crystal, space group, system, functional, remark, result
AlHgPSO7, P21, -, ML-r2SCAN+rVV10, -, predicted band-gap energy 3.56 eV
SrCl2(111) [Fm-3m] on a WC(10-11) [P-6m2] substrate, -, -, ML-r2SCAN+rVV10, this method failed a lab check, ideal work of separation 0.85 J/m²
SnSe2(0001) [P-3m1]/As2Te3(201) [C2/m] heterointerface, -, -, ML-r2SCAN+rVV10 with HSE06 band edges, -, valence-band offset (SnSe2 minus As2Te3) -0.97 eV
C18H15ClN2O2, P-1, -, ML-r2SCAN+rVV10, -, formation energy per atom -0.11 eV per atom
amorphous 71ZnO-19.4Ga2O3-9.7In2O3 (mol%), -, -, ML-r2SCAN+rVV10, a learned potential made the glass, material density 5.66 g/cm³
SrMg3W, P4/nmm, -, ML-r2SCAN meta-GGA, -, plasma energy ħω_p 3.86 eV
RaGa4O8, R-3m, -, ML-HSE06 hybrid DFT, -, predicted band-gap energy 2.07 eV
amorphous Al0.41B0.3Si0.29O1.301N0.23, -, -, ML-r2SCAN with HSE06's shift, a learned potential made the glass; this method failed a lab check, predicted Tauc gap 5.90 eV
Pd, Fm-3m, dilute S solute, ML-r2SCAN meta-GGA, -, heat of solution ΔH_sol from the pure element 0.29 eV
Na2Y2Cu2Si2S9, Cmmm, -, ML-r2SCAN meta-GGA, without LO-TO splitting, top zone-centre optical mode 569 1/cm
amorphous Y54Mg19Hf16Si11 oxide, -, -, ML-r2SCAN with HSE06's shift, a learned potential made the glass; this method failed a lab check, predicted Tauc gap 5.57 eV
SrZrSb2As3, I4/mmm, -, ML-r2SCAN meta-GGA, -, formation energy per atom -0.68 eV per atom
C6Na2O2F4, P21/c, -, ML-r2SCAN+rVV10, -, shear modulus 9.4 GPa
La2AsN, P4/nmm, -, ML-HSE06 hybrid DFT, -, predicted band-gap energy 0.19 eV
BaEr2CoO5, Pnma, -, ML-r2SCAN+U, -, mh 19.5 m₀
CaGeSi, C2/m, -, ML-DFT (PBEsol), -, predicted band-gap energy 0.00 eV
amorphous Ni57Au28Ti15, -, -, ML-r2SCAN meta-GGA, a learned potential made the glass, formation energy relative to the pure elements -0.11 eV per atom
In2Te2S, I41md, "point defect F_{S}, under the most favorable growth conditions for the defect", ML-r2SCAN with HSE06 band edges, further charges may be stable, formation energy with the Fermi level at midgap 1.23 eV
SrHf0.75Ge0.25O3/CaSnO3 heterojunction on KTa0.25Sb0.75O3(001), -, -, an ML model of a dielectric-dependent hybrid + SOC, this method failed a lab check, conduction-band offset (CaSnO3 minus SrHf0.75Ge0.25O3) -2.02 eV
Nb3VO6(SeO4)4, P1, -, ML-r2SCAN+rVV10, -, B0 44.6 GPa
Sr2CuSiI, P63/mmc, (10-10) surface, ML-r2SCAN+rVV10, -, workfunction 2.82 eV
Y3O4Br, Cmcm, point defect S_{Br}, ML-DD-RSH-CAM, further charges may be stable, (0/−1) charge transition level above the VBM 2.83 eV
ZnZrSe3, P-3m1, point defect Se_{i}, ML-r2SCAN+rVV10 with HSE06 band edges, further charges may be stable, (0/−1) charge transition level above the VBM 0.94 eV
RaSrPH, Cmm2, -, ML-r2SCAN+rVV10, -, shear modulus 20.8 GPa
amorphous Si71Al22Ta7 oxide, -, -, ML-r2SCAN meta-GGA, a learned potential made the glass, energy of formation (E_form) -2.94 eV per atom
amorphous SiO2/HfO2 with an oxide layer of 75% Th and 25% Te, -, -, ML-r2SCAN meta-GGA, a learned potential made the glass; this method failed a lab check; the HfO2 is largely crystalline, threshold voltage shift ΔVth -0.497 V
Ta2WSe2S4, P3m1, -, ML-r2SCAN+rVV10, -, predicted band-gap energy 0.00 eV
KEuP3O9, P-6c2, -, "ML-r2SCAN+rVV10, quasi-harmonic to first order", -, r2SCAN-calculated average linear thermal expansivity at T = 300 K 12.8 ×10⁻⁶ K⁻¹
Nd3WO6(BO3), P63, -, ML-HSE06 hybrid DFT, 4f levels left out, predicted band-gap energy 4.87 eV
amorphous Al15As9Sb11Te45S20, -, -, an ML model of a learned potential, -, mass density ρm 4.78 g/cm³
monolayer MoS2 in contact with Ru(0001), -, -, ML-r2SCAN+rVV10, -, work of separation without relaxation 1.71 J/m²
"TaON(100) [P21/c] contacted by MoO2(100) [P42/mnm], lattice match 2", -, -, ML-r2SCAN+rVV10 with HSE06 band edges, this method failed a lab check, electron Schottky barrier 1.02 eV